| formula | theory | remark | Young's modulus E [GPa] |
|---|---|---|---|
| amorphous CaO-HfO2-Sc2O3 (36.1 mol% HfO2 and 9.3 mol% Sc2O3, balance CaO) | ML-r²SCAN+rVV10 | a learned potential made the glass | 101 |
| amorphous HfO2-SiO2-Sc2O3 (39.3 mol% SiO2 and 12.4 mol% Sc2O3, balance HfO2) | ML-r²SCAN+rVV10 | a learned potential made the glass | 110 |
| amorphous W48Mo39B13 | ML-DFT (r2SCAN) | a learned potential made the glass; the modulus is about 15% above a fully relaxed glass's | 222 |
| amorphous Al77P9Y7Mg7 oxide | ML-r²SCAN+rVV10 | a learned potential made the glass | 134 |
| amorphous La2O3-SiO2-In2O3 (30.2 mol% La2O3 and 13.7 mol% In2O3, balance SiO2) | ML-r²SCAN+rVV10 | a learned potential made the glass | 80 |
| amorphous Co79P15Y6 | ML-DFT (r2SCAN) | a learned potential made the glass; the modulus is about 15% above a fully relaxed glass's | 144 |
| amorphous Zr77La23 oxynitride with 71% N | ML-r²SCAN+rVV10 | a learned potential made the glass | 124 |
| amorphous Zr0.84Al0.13Si0.03O1.935 | ML-r²SCAN+rVV10 | a learned potential made the glass | 140 |
| amorphous SiO2-Al2O3-La2O3 (19.2 mol% Al2O3 and 9 mol% La2O3, balance SiO2) | ML-r²SCAN+rVV10 | a learned potential made the glass | 78 |
| amorphous P71Hf29 oxide | ML-r²SCAN+rVV10 | a learned potential made the glass | 64 |
| amorphous B19Si73W8 | ML-DFT (r2SCAN) | a learned potential made the glass; the modulus is about 15% above a fully relaxed glass's | 110 |
| amorphous S87Ti13 oxide | ML-r²SCAN+rVV10 | a learned potential made the glass | 46.4 |